Estimated by a model fitted to DFT

diamond-cubic Si, vacancy-assisted diffusion of substitutional tin on silicon sites, q = +1 by ML-HSE06 → migration barrier 1.68 eV
beta-Si3N4, tellurium incorporated on the nitrogen sublattice next to zinc incorporated on the silicon sublattice by ML-estimated HSE06 → E_bind (Fermi level in the middle of the gap, energy released on pairing) 1.96 eV